Surrogate-model predictions for known or invented materials (not first-principles results):

ML-DFT (r2SCAN) run on monoclinic La3 O24 Y13 (space group C2) finished: electronic permittivity by r2SCAN = 3.8
ML-hybrid DFT (HSE06) run on tetragonal Ga1 O6 Sb1 Sn1 (space group P42nm) finished: electronic permittivity = 3.9